These calculated values have been blurred a little, so none is exact

A nearest-neighbor pair of a vacancy on the O site and S in place of one O atom in monoclinic HfO2 was studied in approximate HSE06 (remark: a level of S_O–v_O may be missing), where its neutral binding energy equals -0.2 eV.

Within approximate HSE06, the As vacancy directly beside Si substituting for Ga in zinc-blende GaAs (remark: Si_Ga–v_As can rearrange into a lower defect; v_As can rearrange into a lower defect) is found to have a pair binding energy at total charge 0 of 0.81 eV.

Within approximate HSE06, a complex of the Ga-on-Ge substitution and the Al-on-Ge substitution at nearest-neighbour separation in diamond-cubic Ge [Fd-3m] is found to have a binding energy associated with Al_Ge(-1) + Ga_Ge(-1) → Al_Ge–Ga_Ge(-2) of -0.65 eV.

A H_i interstitial beside an extra, interstitial fluorine atom in Si-I was studied in approximate HSE06, where its binding energy with the Fermi level at the valence band's top equals -0.24 eV.

The Ge_Al-O_N pair in wurtzite AlN [P63mc] was studied in approximate HSE06, where its neutral-state association energy equals 3.46 eV.

Fluorine replacing an oxygen atom paired with a silicon vacancy in α-quartz SiO2 was studied in approximate HSE06, where its binding energy at E_F = mid-gap equals 4.59 eV.

The O vacancy and the V_Zr defect on neighbouring sites in monoclinic ZrO2 [P21/c] was studied in approximate HSE06 (remark: the host may rearrange around v_O–v_Zr(0); the host may rearrange around v_Zr(0); v_Zr can rearrange into a lower defect), where its neutral binding energy equals 5.73 eV.

The B_C-B_C pair in 3C-SiC was studied in approximate HSE06, where its binding energy (positive if they attract) (B_C(-1) + B_C(0) → B_C–B_C(-1)) equals 0.6 eV.